These notes report only estimates from a machine-learned model of what the named methods would give, not calculations or measurements. Some random noise has been added.

ML-estimated r2SCAN | interstitial hydrogen at the interface of Nb₃Ge on Si(001) (remark: an idealized interface) | dopant segregation energy (best interface site relative to the semiconductor interior, negative if the interface is preferred) | -1.73 eV
The predicted segregation energy (final minus initial energy as the dopant leaves the semiconductor interior for the best interface site) for the Bi/SiGe(001) interface with an interstitial boron atom (remark: an idealized interface), using ML-estimated r2SCAN, is about -2.02 eV.
According to ML-estimated r2SCAN, the bulk-to-interface transfer energy (dopant energy at the best interface site minus that in the semiconductor) for substitutional beryllium placed at the Nb (bcc)-on-SiGe(110) interface (remark: an idealized interface) equals -1.39 eV.
Next is the niobium interstitial placed at the CuAl (relaxed from COD 9017528)-on-Si(001) interface (remark: an idealized interface), where ML-estimated r2SCAN puts the segregation energy per dopant atom at -1.4 eV.
The short answer is that the ML-estimated r2SCAN best-site segregation energy (interface minus semiconductor interior) for selenium occupying one Si site at the interface that Si(110) forms with Ir (remark: an idealized interface) is -2.58 eV.
Modelling the V/Ge(001) interface with tellurium occupying one Ge site (remark: an idealized interface) with ML-estimated r2SCAN, one finds that the bulk-to-interface transfer energy (dopant energy at the best interface site minus that in the semiconductor) is about -2.6 eV.
Entry for the Sn/Si(111) interface with a single ruthenium interstitial (remark: an idealized interface): ML-estimated r2SCAN interface segregation energy (referenced to the dopant inside the semiconductor, negative if the best interface site attracts it) = about -1.8 eV.
Note that the ML-estimated r2SCAN segregation energy (energy change on moving the dopant from inside the semiconductor to its most stable interface site) for one platinum atom in an interstitial position at the interface of SiGe(110) with an overlayer of Tm (remark: an idealized interface) is about -3.02 eV.
The interface segregation energy for arsenic occupying one Ge site sitting between the CoSi₂ (fluorite type) film and the Ge(110) surface (remark: an idealized interface), according to ML-estimated r2SCAN, is about -1.0 eV.
Turning to a single nickel interstitial at the plane of contact between Y and Si(110) (remark: an idealized interface), the ML-estimated r2SCAN segregation energy (dopant energy at the best interface site minus that inside the semiconductor) amounts to -1.4 eV.
With the ML-estimated r2SCAN functional, the interface segregation energy (lowest-energy interface site minus semiconductor bulk site) for the B_i defect at the interface that Si(001) forms with ScNi₂Ga (relaxed from COD 1523490) (remark: an idealized interface) works out to about -3.1 eV.
Applied to substitutional germanium on the Si site in the interfacial region of ErSi (CrB type)/Si(110) (remark: an idealized interface), ML-estimated r2SCAN gives the segregation energy per atom (most stable interface position minus a position inside the semiconductor) as -0.42 eV.
This section concerns substitutional nitrogen at the interface that Si(001) forms with NiZn (relaxed from COD 1538139) (remark: an idealized interface), whose best-site segregation energy (interface minus semiconductor interior) in ML-estimated r2SCAN is about -1.4 eV.
